ordered Sr1.5Ca1.5ThPbO7 [Cmc21] | ML-r2SCAN meta-GGA | formation energy -2.9 eV/atom
Li4GaCr3S8 [C2/m] | ML-r²SCAN+U | electron effective mass 1.6 m_e
Hf3Zn4CuNi2Pt8 [P4mm] | ML-r2SCAN meta-GGA | plasma frequency 4.0 eV
InxGa1−xAs (x = 0.5625)/In0.125Ga0.875As0.4375P0.5625 grown on InP(001) | ML-HSE06+SOC (remark: this method failed a lab check) | hole barrier from the first layer into the second 0.0 eV
Zn6MnPt5 [Immm] | ML-r2SCAN meta-GGA | estimated band gap 0.0 eV
Mg8Ti8Al8Zn7Cu [P4mm] | ML-r2SCAN meta-GGA | shear modulus 54 GPa
CsWSbO5 [P21/c] | ML-r2SCAN meta-GGA | bulk modulus 22 GPa
Fm-3m Mg2Ge(110)/I41/amd ZrSiO4(100) junction | ML-r²SCAN+rVV10 (remark: this method failed a lab check) | work of separation 1.3 J/m²
amorphous Hf0.6Nb0.4O2.2/Ge interface | ML-r²SCAN with hybrid band edges (remark: a learned potential made the glass; this method failed a lab check) | electron barrier 1.7 eV
Rb2ZnSnTe4 [I-42m] | ML-r²SCAN+rVV10 | estimated band gap 1.0 eV
EuAlSiH (0001) surface [P3m1] | ML-RPBE | adsorption energy of H by RPBE -0.2 eV
Ra2P2S6 [P21/c], (110) surface | ML-r²SCAN+rVV10 | surface energy 0.4 J/m2